This document contains no calculations or measurements, only machine-learned estimates of what each named method would give. Some random noise has been added.

Here the work of separation after relaxation for TiN(001) on YF3(010) (β-YF3 type) with 1.4e15 H atoms per square centimetre where the two meet (remark: this method failed a lab check: a work of adhesion's change between two substrates) is given by ML-r2SCAN+rVV10 as about 0.3 J m-2.
If you need the relaxed adhesion energy (work per area to split the interface, minimized over which surface keeps the impurity) for an interface holding P at a coverage of 0.29 ML between In(101) and Al-ended V2AlC(0001) (211 MAX type) (remark: this method has passed no lab check, and failed one on pairs that react), ML-r2SCAN+rVV10 gives 1.0 J m-2.
For the Pd(111)/C-ended WC(0001) (tungsten carbide type) interface with B at an areal density of 8.0 nm^-2 (remark: not checked against measurements), the ML-DFT (r2SCAN) relaxed adhesion energy (work per area to split the interface, minimized over which surface keeps the impurity) is 2.0 J m-2.
The short answer is that the ML-r2SCAN+rVV10 relaxed work of separation (impurity left on the energetically preferred surface) for Co(0001) on Y2SiO5(-111) (X2 oxyorthosilicate type) with 2.6e14 atoms/cm² of H where the two meet (remark: this method failed a lab check: a work of adhesion's change between two substrates) is about 1.0 J m-2.
What does ML-r2SCAN+rVV10 give for the work of separation of Cr(110) on LaScO3(100) (orthorhombic perovskite type) with 12.0 atoms/nm² of C where the two meet (remark: this method failed a lab check: a work of adhesion's change between two substrates)? about 1.3 J m-2.
This section concerns a layer of CuAu(101) on a substrate of MoO2(-101) (tugarinovite type) with 12.9 Cl atoms per square nanometre sandwiched between them (remark: not checked against measurements), whose relaxed adhesion energy (work per area to split the interface, minimized over which surface keeps the impurity) in ML-DFT (r2SCAN) is 0.87 J m-2.
We report the ML-DFT (r2SCAN) work of separation (relaxed, with the impurity staying on whichever surface gives the lower energy) for a layer of Co(0001) on a substrate of TiO2-ended SrTiO3(001) (cubic perovskite type) with H impurities at 5.3e14 cm⁻² sandwiched between them (remark: not checked against measurements) as 0.8 J m-2.
For CaMoO4(001) (scheelite type) coated with Au(001), with S impurities at 1.1e15 cm⁻² at the boundary (remark: not checked against measurements), the relaxed separation energy per unit area at the ML-DFT (r2SCAN) level of theory is 0.1 J m-2.
For the Pd(001)/NbN(001) (rock salt type) interface with P at 0.92 monolayer coverage (remark: this method has passed no lab check, and failed one on pairs that react), the interfacial work of separation expected from ML-r2SCAN+rVV10 is 1.42 J m-2.
What does ML-r2SCAN+rVV10 give for the work of adhesion (energy per area to part the interface into relaxed surfaces, leaving the impurity where the energy is lower) of W(110) deposited over 9.9 atoms/nm² of N on LaAlO3(11-20) (rhombohedral perovskite type) (remark: this method failed a lab check: a work of adhesion's change between two substrates)? 1.1 J m-2.
Next is the Sn(100)/TiSi(210) (FeB type) junction incorporating S at a dose of 1.2e15 cm^-2 (remark: not checked against measurements), where ML-DFT (r2SCAN) puts the work of separation (relaxed separated slabs minus the joined interface, per unit area, with the impurity on its preferred side) at 0.4 J m-2.
Checked the ML-r2SCAN+rVV10 relaxed interfacial work of separation for Ag(001) on ZrO2(101) (tetragonal zirconia structure) with 13.2 atoms/nm² of Cl trapped beneath the film (remark: this method failed a lab check: a work of adhesion's change between two substrates) and got 0.6 J m-2.
If ML-r2SCAN+rVV10 is used for the Al(111)/Ti-ended TiB2(0001) (aluminium diboride type) junction incorporating 9.0e14 Mn atoms per square centimetre (remark: this method has passed no lab check, and failed one on pairs that react), the resulting work of separation is 5.14 J m-2.
With ML-r2SCAN+rVV10, the relaxed separation work for Al(111) bonded to HfO2(101) (tetragonal zirconia structure) with H at an areal density of 8.9 nm^-2 in between (remark: this method failed a lab check: a work of adhesion's change between two substrates) is 0.9 J m-2.
The ML-DFT (r2SCAN) relaxed separation work for the Pt3Sn(111)/V-ended VB2(0001) (aluminium diboride type) interface after the addition of F at 3/4 monolayer coverage (remark: not checked against measurements) is about 0.16 J m-2.
Checked the ML-r2SCAN+rVV10 relaxed work of adhesion for the Au(001)/Ni2B(112) (CuAl2 type) boundary decorated with Mg at 2.4 atoms per nm² (remark: this method has passed no lab check, and failed one on pairs that react) and got 2.9 J m-2.
Here the work of separation for Ir(111) in contact with ZnTiO3(0001) (ilmenite type) across an interface containing H at an areal density of 7.9 nm^-2 (remark: not checked against measurements) is given by ML-DFT (r2SCAN) as 0.5 J m-2.
